Q: What does ML-DFT (r2SCAN) give for RbPoO2(OH) (P-1, #2)?
A: The electron effective mass is 0.88 mₑ.

Q: What does ML-r2SCAN with HSE06's shift give for amorphous Ga51Sn28Al21 oxide (remark: a learned potential made the glass; this method failed a lab check)?
A: The predicted band gap energy by the Tauc method is 3.07 eV.

Q: What does ML-DFT (LDA) give for the (001) surface of CaV2Ga4 (I4/mmm)?
A: The work function φ is 3.57 eV.

Task: estimate the ML-DFT (r2SCAN) result for amorphous Si78Al22 oxide (remark: a learned potential made the glass).
Answer: ε_s 4.33

Q: What does ML-r2SCAN+rVV10 give for the InTe(111)/MgTe2O5(010) interface (remark: this method failed a lab check)?
A: The ideal work of separation (W_sep) is 0.44 J/m².

Q: What does ML-DFT (r2SCAN) give for MgAlIO6 (P-31c, #163)?
A: The electronic dielectric constant is 3.34.

Q: What does ML-DFT (r2SCAN) give for a neutral O vacancy in La2O2(O2) (P-1) (O-rich)?
A: The formation enthalpy is 0.86 eV.

Q: What does ML-DFT (r2SCAN) give for the Zr2Cu/β-Ga2O3(100) contact?
A: The interface energy is -3.87 J/m².

Task: estimate the ML-DFT (r2SCAN) result for Hf5Mg34Ta22TiGe2 (Cm, #8).
Answer: compression modulus 83 GPa

Q: What does ML-DFT (r2SCAN) give for MgSi6ON8 (Imm2) (at 300 K)?
A: The lattice thermal conductivity without isotope scattering is 84 W/(m·K).

Task: estimate the ML-DFT (r2SCAN) result for CaCd2 (P63/mmc, #194).
Answer: bulk resistivity at room temperature 19.5 micro-ohm cm

Q: What does ML-DFT (r2SCAN) give for a-Al2O3 with a crystalline Mo3CdC4 overlayer, with 7 interfacial O atoms per nm² (remark: a learned potential made the glass)?
A: The unrelaxed work of separation is 1.88 J/m².

Task: estimate the ML-r2SCAN+U result for Sr3FeSbO7 (I4mm) (remark: without LO-TO splitting).
Answer: highest phonon wavenumber at q = 0 (without LO–TO splitting) 757 cm^-1

Task: estimate the ML-DFT (r2SCAN) result for a-Al2O3 with a Zr3Mn overlayer (remark: a learned potential made the glass; this method failed a lab check).
Answer: effective work function 3.65 eV

Q: What does ML-r2SCAN+rVV10 with HSE06 band edges give for the Cu(001)/MgF2(100) interface?
A: The electron barrier height is 2.56 eV.

Q: What does ML-DFT (r2SCAN) give for GaSi3 (P-3m1, #164)?
A: The compression modulus is 79 GPa.